Learned estimates of DFT results for possibly hypothetical materials (not first-principles results)

We ran ML-r²SCAN+rVV10 on a monoclinic HfO2(10-1)/KHoS2(10-14) junction (remark: this method failed a lab check) and found that its W_sep is 1.12 J m-2.
When GaAs(110) on a Cu3NbS4(100) substrate is calculated with ML-r²SCAN+rVV10 with HSE06 band edges, the valence band discontinuity ΔE_v (positive if higher in GaAs) is 0.59 eV.
We ran ML-r²SCAN+rVV10 on a film of CuAu(101) on ZrSiO4(100) (remark: this method failed a lab check) and found that its W_sep is 0.75 J m-2.
We ran ML-r²SCAN+rVV10 on amorphous Mg71In17Sb12 oxide (remark: a learned potential made the glass) and found that its E-modulus is 123 GPa.
We ran ML-DFT (PBEsol) on Mn9Se8 [P-4m2, tetragonal] and found that its estimated band gap is 0.00 eV.
We ran ML-r²SCAN+rVV10 on a NdZn(110)/LiH(100) junction (remark: this method failed a lab check) and found that its W_sep is 0.75 J m-2.
When a germanium-on-zinc antisite in Zn2Ge2AsP3 [C2, monoclinic] is calculated with ML-r²SCAN with HSE06 band edges (remark: further charges may be stable), the (1+/0) defect level above the top of the valence band is 1.25 eV.
We ran ML-hybrid DFT (HSE06) on BaTe3O8 [C2/c, monoclinic] and found that its ε_∞ is 3.87.
We ran ML-DFT (r2SCAN) on the LiLu2Mg2NS4(11-23) surface [P63mc, hexagonal] and found that its valence band maximum below the vacuum level is 4.88 eV.
When As on Se's site in AgZn3ScSe5 [R3m] (in the growth that favours it most) is calculated with ML-r²SCAN+rVV10 with HSE06 band edges (remark: further charges may be stable), the formation energy with the Fermi level at midgap is 0.49 eV.
We ran ML-DFT (r2SCAN) on the technetium(IV) oxide(110) surface [P42/mnm, tetragonal] and found that its workfunction is 5.61 eV.
We ran ML-r²SCAN+rVV10 on a polar orthorhombic ZrO2(100)/MgSiN2(010) junction (remark: this method failed a lab check) and found that its W_sep is 3.38 J m-2.
When Cs2PtSe12 [P213, cubic] is calculated with ML-r²SCAN+rVV10, the bulk modulus B_0 is 17.3 GPa.
We ran ML-DD-r²SCANH with spin-orbit coupling on Sc3AsS3 [Pm-3m] and found that its estimated band gap is 0.70 eV.
When LaLuO3/LaAl0.5Lu0.5O3 on KNbO3(001) is calculated with an ML model of a dielectric-dependent hybrid+SOC (remark: this method failed a lab check), the valence band discontinuity ΔE_v (positive if higher in LaLuO3) is 0.20 eV.
We ran ML-hybrid DFT (HSE06) on a native oxygen interstitial in Sr2Ti6O11N2 [C2/m, monoclinic] (remark: further charges may be stable) and found that its acceptor ionization energy (0/1−) is 1.96 eV.
When hafnium monocarbide [C2/m, monoclinic] is calculated with ML-r²SCAN+rVV10, the bulk modulus B_0 is 238 GPa.
We ran ML-DFT (r2SCAN) on an amorphous SiO2/HfO2 gate stack with 10.9×10¹⁴ cations/cm² in its InO_x dipole layer (remark: a learned potential made the glass; this method failed a lab check; the HfO2 is largely crystalline) and found that its ΔVt is -0.168 V.
We ran ML-DFT (r2SCAN) on gadolinium orthoborate [P-1, triclinic] (at 300 K) and found that its lattice thermal conductivity without isotope scattering is 2.78 W/mK.
We ran ML-DFT (r2SCAN) on Ca5MnGePd3Ru [P-3m1] and found that its ρ(300 K) is 37.7 μΩ-cm.
When the ZnCd2Te3(010) surface [Cc, monoclinic] (from the bulk band edges) is calculated with ML-hybrid DFT (HSE06), the valence band maximum below the vacuum level is 5.72 eV.
When NaF(100) on a BeO(10-10) substrate is calculated with ML-r²SCAN+rVV10 with HSE06 band edges, the valence band discontinuity ΔE_v (positive if higher in NaF) is -2.11 eV.
We ran ML-r²SCAN+rVV10 on cesium titanium(IV) chloride [Fm-3m, cubic] (remark: without LO-TO splitting) and found that its highest optical phonon frequency at Γ is 336 cm^-1.
We ran ML-r²SCAN+rVV10 on Re(0001)/single-layer PdSe2 and found that its unrelaxed W_sep is 4.02 J m-2.